Estimates for ideal, clean interfaces

At the ML-predicted r2SCAN+rVV10 level, TiRu (110) (Pm-3m)/AlP (100) (F-43m) (remark: this method failed a lab check: work of separation) shows an ideal work of separation (W_sep) of 2.88 J/m^2.